We used a machine-learned model to estimate what the named method would give for every value below; these are not calculations or measurements. Some random noise has been added.

In the case of a pair of adjacent defects in silicon comprising Y occupying one Si site and an extra vanadium atom between lattice sites, the pair stabilization energy (energy saved by combining two neutral defects into a neutral complex) from estimated HSE06 is 2.2 eV.
[estimated r2SCAN] The interfacial segregation energy (energy at the preferred interface site, taking the semiconductor interior as zero) for an extra Mn atom between lattice sites at the interface between FeB4 and SiGe(001) (remark: an idealized interface) is about -3.2 eV.
Next is a complex of one vacancy and two Se and one Zn on adjoining lattice sites in Ge, where estimated HSE06 puts the total binding energy (fully separated minus clustered, neutral charge states throughout) at about 5.3 eV.
For the In(101)/VC(110) (rock salt structure) interface with 2.8e14 B atoms per square centimetre (remark: not checked against measurements), the work of separation after relaxation at the estimated r2SCAN level of theory is 1.31 J/m².
Applied to a complex of the O-on-C substitution and the Nb-on-Si substitution at nearest-neighbour separation in SiC (P63mc) (remark: all defects neutral), estimated HSE06 gives the pair binding energy as 1.3 eV.
For the pair dissociation energy (energy needed to split the neutral pair into isolated neutral defects) for a defect pair in BN (P63/mmc) with an extra Ru atom between lattice sites next to a single vanadium interstitial, the estimated HSE06 value is 1.1 eV.
With estimated r2SCAN, the impurity-modified work of separation for an overlayer of Sn(100) on β-gallia-type Ga2O3(100) with N at a coverage of 0.92 ML at the buried interface (remark: not checked against measurements) is 0.06 J/m2.
